Surrogate-model predictions

According to ML-r2SCAN+rVV10, a tin telluride (100)/zinc indium telluride (100) stack has a separation work of 0.4 J/m².